Values estimated by a neural network for known or invented materials (not first-principles results)

We ran an ML model of a dielectric-dependent hybrid+SOC on LaIn0.75Al0.25O3/PbSn0.25Zr0.75O3, (001) orientation, at the in-plane lattice constant of LaAl0.75Sc0.25O3 (remark: this method failed a lab check) and found that its CBM of PbZr0.75Sn0.25O3 relative to LaAl0.25In0.75O3 is -1.72 eV.
When NaSbO3/PbGeO3 on LSAT(001) is calculated with an ML model of a dielectric-dependent hybrid+SOC (remark: this method failed a lab check), the CBM of PbGeO3 relative to NaSbO3 is -1.07 eV.
When β-Ga1.5Al0.5O3/β-In0.5Al0.5GaO3, (−201) orientation, at the in-plane lattice constant of β-Al0.5Ga1.5O3 is calculated with an ML model of a dielectric-dependent hybrid+SOC (remark: this method failed a lab check), the CBM of β-Al0.5In0.5GaO3 relative to β-Al0.5Ga1.5O3 is -0.32 eV.
When La0.5Y0.5Sc0.75Lu0.25O3/CaZrO3, (001) orientation, at the in-plane lattice constant of K0.5Na0.5NbO3 is calculated with an ML model of a dielectric-dependent hybrid+SOC (remark: this method failed a lab check), the CBM of CaZrO3 relative to La0.5Y0.5Sc0.75Lu0.25O3 is -0.88 eV.
When La0.5Bi0.5InO3/Sr0.5Pb0.5HfO3 on SrSnO3(001) is calculated with an ML model of a dielectric-dependent hybrid+SOC (remark: this method failed a lab check), the CBM of Sr0.5Pb0.5HfO3 relative to La0.5Bi0.5InO3 is 0.24 eV.
When β-Ga2O3/β-AlGaO3, (−201) orientation, at the in-plane lattice constant of β-AlIn0.25Ga0.75O3 is calculated with an ML model of a dielectric-dependent hybrid+SOC (remark: this method failed a lab check), the CBM of β-AlGaO3 relative to β-Ga2O3 is 0.85 eV.
We ran an ML model of a dielectric-dependent hybrid+SOC on Pb0.5Ba0.5ZrO3/LaScO3, (001) orientation, at the in-plane lattice constant of Ba0.5Sr0.5Hf0.75Sn0.25O3 (remark: this method failed a lab check) and found that its CBM of LaScO3 relative to Ba0.5Pb0.5ZrO3 is 1.37 eV.
When YInO3/Ba0.5Ca0.5Sn0.75Ti0.25O3 on SrTiO3(001) is calculated with an ML model of a dielectric-dependent hybrid+SOC (remark: this method failed a lab check), the CBM of Ba0.5Ca0.5Sn0.75Ti0.25O3 relative to YInO3 is -0.46 eV.
We ran an ML model of a dielectric-dependent hybrid+SOC on SrHfO3/LaSc0.5Al0.5O3, (001) orientation, at the in-plane lattice constant of KNbO3 (remark: this method failed a lab check) and found that its CBM of LaAl0.5Sc0.5O3 relative to SrHfO3 is 0.43 eV.
We ran an ML model of a dielectric-dependent hybrid+SOC on β-Ga0.5Al1.5O3/β-Ga2O3, (001) orientation, at the in-plane lattice constant of β-AlGaO3 (remark: this method failed a lab check) and found that its CBM of β-Ga2O3 relative to β-Al1.5Ga0.5O3 is -1.40 eV.
We ran an ML model of a dielectric-dependent hybrid+SOC on β-Al0.5Ga1.5O3/β-Al1.25In0.5Ga0.25O3 on β-Al0.25In0.25Ga1.5O3(−201) (remark: this method failed a lab check) and found that its CBM of β-Al1.25In0.5Ga0.25O3 relative to β-Al0.5Ga1.5O3 is 0.36 eV.
We ran an ML model of a dielectric-dependent hybrid+SOC on SrHfO3/Ag0.5K0.5NbO3, (001) orientation, at the in-plane lattice constant of KNbO3 (remark: this method failed a lab check) and found that its CBM of K0.5Ag0.5NbO3 relative to SrHfO3 is -2.90 eV.